Si0.69Al0.28Ga0.03O1.845 glass / ML-r²SCAN with HSE06's shift (remark: a learned potential made the glass; this method failed a lab check) / predicted Tauc optical gap: 6.3 eV
amorphous Nb50Hf38Mg12 oxide / ML-r²SCAN with HSE06's shift (remark: a learned potential made the glass; this method failed a lab check) / predicted Tauc optical gap: 4.3 eV
Ge53Se38Te9 glass / ML-r²SCAN with HSE06's shift (remark: a learned potential made the glass; this method failed a lab check) / predicted Tauc optical gap: 0.6 eV
As11Ge15Se74 glass / ML-r²SCAN with HSE06's shift (remark: a learned potential made the glass; this method failed a lab check) / predicted Tauc optical gap: 1.7 eV
Se38Te52Zr10 glass / ML-r²SCAN with HSE06's shift (remark: a learned potential made the glass; this method failed a lab check) / predicted Tauc optical gap: 0.8 eV
Ge0.68Pb0.13Lu0.1Ta0.09O1.865 glass / ML-r²SCAN with HSE06's shift (remark: a learned potential made the glass; this method failed a lab check) / predicted Tauc optical gap: 4.5 eV
Ge22Se31Te47 glass / ML-r²SCAN with HSE06's shift (remark: a learned potential made the glass; this method failed a lab check) / predicted Tauc optical gap: 0.9 eV
amorphous Ta45K28W21Zr6 oxide / ML-r²SCAN with HSE06's shift (remark: a learned potential made the glass; this method failed a lab check) / predicted Tauc optical gap: 4.4 eV
amorphous Al84Hf16 oxynitride with 42% N / ML-r²SCAN with HSE06's shift (remark: a learned potential made the glass; this method failed a lab check) / predicted Tauc optical gap: 4.2 eV
Si0.63B0.15Mg0.14Al0.08OxNy glass (N/(N+O) = 0.6) / ML-r²SCAN with HSE06's shift (remark: a learned potential made the glass; this method failed a lab check) / predicted Tauc optical gap: 4.9 eV
Si0.93Al0.07OxNy glass (N/(N+O) = 0.19) / ML-r²SCAN with HSE06's shift (remark: a learned potential made the glass; this method failed a lab check) / predicted Tauc optical gap: 6.0 eV
As35Se65 glass / ML-r²SCAN with HSE06's shift (remark: a learned potential made the glass; this method failed a lab check) / predicted Tauc optical gap: 1.6 eV
Al0.4Hf0.4Si0.2O1.8 glass / ML-r²SCAN with HSE06's shift (remark: a learned potential made the glass; this method failed a lab check) / predicted Tauc optical gap: 5.9 eV
Ge31S31Sb30Te8 glass / ML-r²SCAN with HSE06's shift (remark: a learned potential made the glass; this method failed a lab check) / predicted Tauc optical gap: 0.5 eV
amorphous Ge69Si7S24 / ML-r²SCAN with HSE06's shift (remark: a learned potential made the glass; this method failed a lab check) / predicted Tauc optical gap: 0.6 eV
Hf0.39Al0.37Si0.24O1.815 glass / ML-r²SCAN with HSE06's shift (remark: a learned potential made the glass; this method failed a lab check) / predicted Tauc optical gap: 5.9 eV
a-SiO$_{2}$–B$_{2}$O$_{3}$–Bi$_{2}$O$_{3}$–GeO$_{2}$ (65.1 mol% SiO$_{2}$, 12 mol% B$_{2}$O$_{3}$, 8.4 mol% Bi$_{2}$O$_{3}$, 14.5 mol% GeO$_{2}$) / ML-r²SCAN with HSE06's shift (remark: a learned potential made the glass; this method failed a lab check) / predicted Tauc optical gap: 5.3 eV
amorphous Si46B44Ca10 oxide / ML-r²SCAN with HSE06's shift (remark: a learned potential made the glass; this method failed a lab check) / predicted Tauc optical gap: 7.4 eV
Si0.63Y0.37OxNy glass (N/(N+O) = 0.33) / ML-r²SCAN with HSE06's shift (remark: a learned potential made the glass; this method failed a lab check) / predicted Tauc optical gap: 4.8 eV
amorphous Sb40Se28Te32 / ML-r²SCAN with HSE06's shift (remark: a learned potential made the glass; this method failed a lab check) / predicted Tauc optical gap: 0.9 eV
Sb31Se41Te28 glass / ML-r²SCAN with HSE06's shift (remark: a learned potential made the glass; this method failed a lab check) / predicted Tauc optical gap: 0.9 eV
amorphous Ti76N24 oxide / ML-r²SCAN with HSE06's shift (remark: a learned potential made the glass; this method failed a lab check) / predicted Tauc optical gap: 3.8 eV
amorphous Si51Al28Ba21 oxide / ML-r²SCAN with HSE06's shift (remark: a learned potential made the glass; this method failed a lab check) / predicted Tauc optical gap: 6.3 eV
B0.55Nb0.26Ga0.19O1.76 glass / ML-r²SCAN with HSE06's shift (remark: a learned potential made the glass; this method failed a lab check) / predicted Tauc optical gap: 4.6 eV
Ge44Se20Sn36 glass / ML-r²SCAN with HSE06's shift (remark: a learned potential made the glass; this method failed a lab check) / predicted Tauc optical gap: 0.3 eV
a-In$_{2}$O$_{3}$–SiO$_{2}$–GeO$_{2}$–Na$_{2}$O (45.8 mol% In$_{2}$O$_{3}$, 27.5 mol% SiO$_{2}$, 19.8 mol% GeO$_{2}$, 6.9 mol% Na$_{2}$O) / ML-r²SCAN with HSE06's shift (remark: a learned potential made the glass; this method failed a lab check) / predicted Tauc optical gap: 2.9 eV
Ge5S15Sb9Te71 glass / ML-r²SCAN with HSE06's shift (remark: a learned potential made the glass; this method failed a lab check) / predicted Tauc optical gap: 0.6 eV
La0.67P0.27B0.06OxNy glass (N/(N+O) = 0.43) / ML-r²SCAN with HSE06's shift (remark: a learned potential made the glass; this method failed a lab check) / predicted Tauc optical gap: 3.5 eV
amorphous Si95B5 oxynitride with 9% N / ML-r²SCAN with HSE06's shift (remark: a learned potential made the glass; this method failed a lab check) / predicted Tauc optical gap: 6.7 eV
Ge26S37Se37 glass / ML-r²SCAN with HSE06's shift (remark: a learned potential made the glass; this method failed a lab check) / predicted Tauc optical gap: 2.0 eV
a-TiO$_{2}$–Nb$_{2}$O$_{5}$–SiO$_{2}$–B$_{2}$O$_{3}$ (62 mol% TiO$_{2}$, 14.6 mol% Nb$_{2}$O$_{5}$, 21.1 mol% SiO$_{2}$, 2.3 mol% B$_{2}$O$_{3}$) / ML-r²SCAN with HSE06's shift (remark: a learned potential made the glass; this method failed a lab check) / predicted Tauc optical gap: 4.2 eV
Ge69Sb31 glass / ML-r²SCAN with HSE06's shift (remark: a learned potential made the glass; this method failed a lab check) / predicted Tauc optical gap: 0.3 eV